Estimated by a model fitted to DFT

{"compound": "diamond (C)", "system": "Cd-on-C substitution paired with a single Pt atom replacing C at nearest-neighbour distance", "method": "surrogate HSE06", "binding energy (attraction positive) for Cd_C(+1) + Pt_C(+1) → Cd_C–Pt_C(+2) [eV]": 4.79}
{"compound": "α-Al2O3", "space_group": "R-3c", "system": "Zr_Al-Cl_i complex", "method": "ML-predicted HSE06", "energy released by the reaction Zr_Al(-1) + Cl_i(-1) → Zr_Al–Cl_i(-2) [eV]": 0.87}
{"compound": "β-Si3N4", "system": "first-neighbour pair formed by Sr on the Si sublattice and Mn at a site normally held by Si", "method": "surrogate HSE06", "complex binding energy with E_F at mid-gap [eV]": -0.21}
{"compound": "4H-SiC", "system": "complex of an extra Na atom between lattice sites and substitutional Bi on the Si site at nearest-neighbour separation", "method": "ML-predicted HSE06", "binding energy (Fermi level at the conduction band's bottom) [eV]": 0.79}
{"compound": "wurtzite BeO", "system": "nearest-neighbor pair of substitutional N on the O sublattice and a N_O substitution", "method": "surrogate HSE06", "binding energy (positive if they attract) (N_O(+1) + N_O(+2) → N_O–N_O(+3)) [eV]": 2.14}
{"compound": "monoclinic HfO2", "system": "Lu on Hf's site next to interstitial Ni", "method": "ML-predicted HSE06", "complex binding energy for total charge 0 [eV]": 0.43}
{"compound": "bulk 2H-MoS2", "system": "interstitial F with N at an interstitial site as its nearest neighbour", "method": "ML-predicted HSE06", "binding energy (positive if they attract) (F_i(-1) + N_i(-1) → F_i–N_i(-2)) [eV]": 0.03}
{"compound": "h-BN", "space_group": "P63/mmc", "system": "one Cl atom in place of a host N atom and one B atom in place of a host N atom side by side", "method": "estimated HSE06", "fixed-charge binding energy for B_N(0) + Cl_N(+2) → B_N–Cl_N(+2) [eV]": 0.45}
{"compound": "cubic Sc2O3", "system": "P occupying one Sc site paired with a single H interstitial at nearest-neighbour distance", "method": "ML-predicted HSE06", "fixed-charge binding energy for P_Sc(-2) + H_i(-1) → P_Sc–H_i(-3) [eV]": 1}
{"compound": "germanium", "system": "1NN complex of Si occupying one Ge site with interstitial Fe", "method": "ML-HSE06", "binding energy of the neutral pair [eV]": 0.09}
{"compound": "rutile GeO2", "system": "Zn atom occupying a Ge site next to interstitial F", "method": "ML-predicted HSE06", "defect-pair binding energy for Zn_Ge(0) + F_i(+1) → Zn_Ge–F_i(+1) [eV]": 0.99}
{"compound": "diamond cubic Si", "space_group": "Fd-3m", "system": "Fe_i defect with the Pd_Si substitutional defect as its nearest neighbour", "method": "estimated HSE06", "neutral complex dissociation energy [eV]": 0.98}